Surrogate-model predictions

When Y_{In}–C_{In} in indium phosphide (InP) is calculated with surrogate hybrid DFT (HSE06), the E_bind (C_{In}[-] + Y_{In}[0] -> (C_{In}-Y_{In})[-], isolated defects minus complex) is 0.37 eV.
When Crᵢ–S_{O} in bixbyite indium oxide is calculated with ML-hybrid DFT (HSE06), the E_bind (S_{O}[0] + Crᵢ[0] -> (S_{O}-Crᵢ)[0], isolated defects minus complex) is 0.28 eV.
When Coᵢ–Fe_{Hf} in monoclinic hafnium oxide is calculated with ML-estimated hybrid DFT (HSE06), the E_bind (Fe_{Hf}[-] + Coᵢ[2+] -> (Fe_{Hf}-Coᵢ)[+], isolated defects minus complex) is 1.13 eV.
We ran estimated hybrid DFT (HSE06) on Cl on N's site next to W on Al's site in wurtzite AlN [P63mc] and found that its E_bind (Cl_{N}[0] + W_{Al}[0] -> (Cl_{N}-W_{Al})[0], isolated defects minus complex) is 2.72 eV.
When Y on Ga's site next to Zr on Ga's site in InGaZnO4 [P2/m] (an ordered alloy) is calculated with surrogate hybrid DFT (HSE06), the E_bind (neutral pair from neutral constituents, isolated defects minus complex) is 0.15 eV.
We ran ML-predicted hybrid DFT (HSE06) on Mg on Al's site next to interstitial C in alpha-Al2O3 [R-3c] and found that its E_bind (Mg_{Al}[-] + Cᵢ[2+] -> (Mg_{Al}-Cᵢ)[+], isolated defects minus complex) is 1.3 eV.
We ran surrogate hybrid DFT (HSE06) on Y_{Hf}–Fe_{Hf} in ordered Hf₀.₅Zr₀.₅O₂ [Pc, monoclinic] (ordered alloy) and found that its E_bind (Fermi level at the host's own trapped hole's level, isolated defects minus complex) is 0.25 eV.
When Fe_{Sr}–B_{Sr} in tetragonal strontium titanate [I4/mcm, tetragonal] is calculated with ML-hybrid DFT (HSE06), the E_bind (B_{Sr}[0] + Fe_{Sr}[-] -> (B_{Sr}-Fe_{Sr})[-], isolated defects minus complex) is 0.21 eV.